Machine-learning estimates, not calculations

When P63/mmc Er(0001) on R-3m BaGeF6(11-20) is calculated with ML-predicted r2SCAN+rVV10 (remark: this method failed a lab check: work of separation), the work of separation is 3 J/m².